Approximate values from a learned model for real and hypothetical materials (not calculations):

| crystal | space group | case | theory | remark | result |
|---|---|---|---|---|---|
| Cd<sub>2</sub>Ga<sub>3</sub>AuS<sub>6</sub> | Pc | - | ML-r2SCAN+rVV10 | - | electron effective mass 0.222 m_e |
| Au3Cu on AlN(0001) | - | - | ML-r2SCAN with HSE06 band edges | this method failed a lab check | n-type Schottky barrier 2.40 eV |
| a-TeSiZrO<sub>x</sub> (Te:Si:Zr = 55:24:21) | - | - | ML-r2SCAN with HSE06's shift | a learned potential made the glass; this method failed a lab check | predicted Tauc gap 3.85 eV |
| ordered Zn<sub>0.5</sub>Mg<sub>0.5</sub>O (01-12) | P3<sub>1</sub>21 | - | ML-r²SCAN | - | IP 5.62 eV |
| NaMg2BO4 | I-42m | - | ML-HSE | - | heat of formation -2.46 eV/atom |
| Sr<sub>12</sub>La<sub>4</sub>InBi<sub>11</sub> | P31m | - | ML-r2SCAN+rVV10 | - | shear elastic modulus 21.4 GPa |
| ScZrS2 | R3m | (0001) surface | ML-r²SCAN | - | γ<sub>surf</sub> 1.18 J/m² |
| La3Se4 on Si(001) | - | - | ML-r2SCAN with HSE06 band edges | this method failed a lab check | n-type Schottky barrier 0.18 eV |
| a-Y<sub>0.41</sub>Sr<sub>0.34</sub>Si<sub>0.25</sub>O<sub>1.46</sub> | - | - | ML-r2SCAN+rVV10 | a learned potential made the glass | formation energy per atom -3.48 eV/atom |
| amorphous gallium aluminum oxynitride (Ga<sub>0.5</sub>Al<sub>0.5</sub>O<sub>1.018</sub>N<sub>0.321</sub>) | - | - | ML-r2SCAN with HSE06's shift | a learned potential made the glass; this method failed a lab check | predicted Tauc gap 3.59 eV |
| GaAs0.6875P0.3125/In0.0625Al0.5625Ga0.375As0.4375Sb0.5625 on InP(001) | - | - | ML-HSE06 with spin–orbit coupling | this method failed a lab check | E<sub>v</sub>(first layer) - E<sub>v</sub>(second layer) -0.11 eV |
| Ca<sub>2</sub>Sn<sub>3</sub>O<sub>8</sub> | F-43m | - | ML-r2SCANh | - | heat of formation -2.28 eV/atom |
| film of largely disordered CuNb on amorphous HfO<sub>2</sub> | - | - | ML-r²SCAN | a learned potential made the glass | rigid work of separation 2.91 J/m² |
| ZrRe<sub>4</sub>Mn | P1 | - | ML-r²SCAN | - | heat of formation -0.15 eV/atom |
| AlP(001) with a ScRh<sub>3</sub> overlayer | - | - | ML-r²SCAN | - | interfacial energy γ -0.16 J/m² |
| Ba8Y3Ga9PdPt3 | Cmmm | - | ML-r²SCAN | - | plasma frequency ω<sub>p</sub> 2.07 eV |
| film of largely disordered LaNb on amorphous HfO<sub>2</sub> | - | - | ML-r²SCAN | a learned potential made the glass | rigid work of separation 3.43 J/m² |
| Be<sub>3</sub>InN<sub>3</sub> | P-31m | - | ML-HSE | - | heat of formation -0.59 eV/atom |
| I41/amd TiO2(101) on P-3m1 La2O3(01-11) | - | - | ML-r2SCAN+rVV10 | this method failed a lab check | work per unit area to separate the interface into two free surfaces 1.37 J/m² |
| a-Zr<sub>0.35</sub>Ti<sub>0.32</sub>Al<sub>0.23</sub>Lu<sub>0.1</sub>O<sub>1.83</sub> | - | - | ML-r2SCAN with HSE06's shift | a learned potential made the glass; this method failed a lab check | predicted Tauc gap 4.38 eV |
| CsAuGeS<sub>4</sub> | P4<sub>2</sub>/mnm | - | ML-r²SCAN | - | isotopically pure average lattice thermal conductivity at 300 K (r2SCAN, BTE) 1.01 W/(m·K) |
| MnNiPtAl | P-4m2 | - | ML-GGA-PBEsol | - | predicted band gap 0.00 eV |
| Mg(HSO4)2 | P21/c | - | ML-r²SCAN | - | m<sub>h</sub>* 9.6 m_e |
| a-Ti<sub>0.48</sub>Si<sub>0.43</sub>Ta<sub>0.09</sub>O<sub>2.04</sub> | - | - | ML-r2SCAN with HSE06's shift | a learned potential made the glass; this method failed a lab check | predicted Tauc gap 4.45 eV |
| C<sub>7</sub>H<sub>7</sub>NO<sub>2</sub>S | P2<sub>1</sub> | - | ML-r2SCAN+rVV10 | - | m<sub>h</sub>* 7.1 m_e |
| Mn<sub>9</sub>Ir<sub>8</sub>Pd<sub>2</sub>Pt<sub>2</sub>Rh<sub>10</sub> | R-3m | - | ML-r²SCAN | - | predicted band gap 0.00 eV |
| MgHfMoO6 | P42nm | - | ML-r²SCAN | - | clamped-ion dielectric permittivity ε(∞) 5.24 |
| InAs(110)/BaNbO<sub>3</sub>(110) interface | - | - | ML-r2SCAN+rVV10 | this method failed a lab check | work per unit area to separate the interface into two free surfaces 1.18 J/m² |
| Sc<sub>3</sub>InH<sub>4</sub>F<sub>8</sub> | P42<sub>1</sub>2 | - | ML-r²SCAN | - | m<sub>h</sub>* 3.3 m_e |
| In0.125Ga0.875As/In0.0625Al0.3125Ga0.625As on GaAs(001) | - | - | ML-HSE06 with spin–orbit coupling | this method failed a lab check | E<sub>c</sub>(second layer) - E<sub>c</sub>(first layer) 0.34 eV |
| interface of ZnSe with InSb<sub>0.125</sub>As<sub>0.875</sub>, (110) orientation, at the in-plane lattice constant of Ge | - | - | ML-HSE06 with spin–orbit coupling | this method failed a lab check | E<sub>c</sub>(second layer) - E<sub>c</sub>(first layer) -0.72 eV |
| 1L MoSe<sub>2</sub> on a Ti<sub>2</sub>CCl<sub>2</sub> electrode | - | - | ML-r2SCAN+rVV10 with HSE06 band edges | this method failed a lab check | n-type Schottky barrier 0.92 eV |